## CuZn2CrS4 (I-42m)
ML-r2SCAN results
electron Frohlich coupling: 0.6

## Ba<sub>3</sub>ScAs<sub>4</sub> (Immm)
ML-r2SCAN+rVV10 results
elastic constant (C33): 75 GPa

## AgNiCoCl6 (C2/c)
ML-r2SCAN+U results
distance to the next conduction band of its spin: 0.0 eV

## Cs16Ca3Mg9H40 (I4/mmm)
ML-r2SCAN shifted to the HSE06 gap results
refractive index at 589 nm: 1.8